ML-r2SCAN predicts that ErAg2La (No. 225) has a sunlight absorbed by an opaque piece of 41.0 %. ML-r2SCAN gives CuAlSn2 (No. 2) a sunlight absorbed by an opaque piece of 25.9 %. ML-r2SCAN gives Ca4Mg2Sc2Ge2Pt (No. 166) a sunlight absorbed by an opaque piece of 51.3 %. ML-r2SCAN gives SrCaLa2 (No. 160) a sunlight absorbed by an opaque piece of 37.8 %. ML-r2SCAN gives Zr6PdAs2 (No. 189) a sunlight absorbed by an opaque piece of 42.2 %. ML-r2SCAN predicts that Sc2LaZn2 (No. 63) has a sunlight absorbed by an opaque piece of 42.2 %. ML-r2SCAN predicts that Cr4NbGeB2 (No. 140) has a sunlight absorbed by an opaque piece of 44.8 %. ML-r2SCAN gives PrCo2Al (P4mm) a sunlight absorbed by an opaque piece of 40.9 %. ML-r2SCAN gives Ca4Pd2Zn3 (No. 12) a sunlight absorbed by an opaque piece of 31.1 %. ML-r2SCAN gives ScCuGe3 (No. 15) a sunlight absorbed by an opaque piece of 39.2 %. ML-r2SCAN gives YCd3GeC (No. 139) a sunlight absorbed by an opaque piece of 45.1 %. ML-r2SCAN predicts that Ti35Mn5Zn2Ga14Mo8 (No. 115) has a sunlight absorbed by an opaque piece of 41.3 %. ML-r²SCAN+rVV10 predicts that AgSc3Si4 (No. 139) has a sunlight absorbed by an opaque piece of 45.7 %. ML-r2SCAN predicts that Au3InBiSb (No. 11) has a sunlight absorbed by an opaque piece of 22.1 %. ML-r2SCAN predicts that Ni3PdB2 (No. 107) has a sunlight absorbed by an opaque piece of 41.2 %. ML-r2SCAN gives NiGe6 (No. 63) a sunlight absorbed by an opaque piece of 35.8 %. ML-r2SCAN predicts that Ga2Ag4Al5 (No. 69) has a sunlight absorbed by an opaque piece of 22.0 %. ML-r2SCAN predicts that GePd4 (I4/m) has a sunlight absorbed by an opaque piece of 35.6 %. ML-r2SCAN gives SrSc4Zn5 (No. 123) a sunlight absorbed by an opaque piece of 45.9 %. ML-r2SCAN gives Mg4GaGe3 (No. 25) a sunlight absorbed by an opaque piece of 47.3 %. ML-r2SCAN predicts that Hf3YPt12 (No. 123) has a sunlight absorbed by an opaque piece of 45.6 %. ML-r²SCAN+rVV10 predicts that La4PSe3 (No. 139) has a sunlight absorbed by an opaque piece of 49.7 %. ML-r2SCAN predicts that Pt8YB5 (No. 12) has a sunlight absorbed by an opaque piece of 45.1 %. ML-r2SCAN gives TaFe2B4 (No. 71) a sunlight absorbed by an opaque piece of 44.4 %. ML-r2SCAN gives LaScSiS (No. 63) a sunlight absorbed by an opaque piece of 55.3 %. ML-r2SCAN gives Hf3Al2Sn15Ge6Ru8 (No. 65) a sunlight absorbed by an opaque piece of 46.2 %. ML-r2SCAN gives LaMg5Cu2 (No. 71) a sunlight absorbed by an opaque piece of 26.9 %. ML-r2SCAN predicts that BaPtZnIn2 (Imm2) has a sunlight absorbed by an opaque piece of 36.1 %. ML-r2SCAN predicts that BaCaIr2N2 (No. 115) has a sunlight absorbed by an opaque piece of 43.2 %. ML-r2SCAN gives Ni15Zn4Al (P4/mmm) a sunlight absorbed by an opaque piece of 31.3 %. ML-r2SCAN gives CaNiAu3 (C2/m) a sunlight absorbed by an opaque piece of 38.6 %. ML-r2SCAN gives Be3Al2Fe6RuRh4 (No. 221) a sunlight absorbed by an opaque piece of 40.8 %.